* Os3Ni on amorphous Al2O3: ML-r2SCAN meta-GGA (remark: a learned potential made the glass; this method failed a lab check) effective work function (EWF) 4.56 eV
* WLa on amorphous HfO2: ML-r2SCAN meta-GGA (remark: a learned potential made the glass; this method failed a lab check) effective work function (EWF) 3.28 eV
* crystalline Os3Cu deposited on a-HfSiO4, interfacial oxygen 7 nm⁻²: ML-r2SCAN meta-GGA (remark: a learned potential made the glass; this method failed a lab check) effective work function (EWF) 5.99 eV
* largely disordered BeIr deposited on a-ZrO2, interfacial oxygen 4.5 nm⁻²: ML-r2SCAN meta-GGA (remark: a learned potential made the glass; this method failed a lab check) effective work function (EWF) 4.38 eV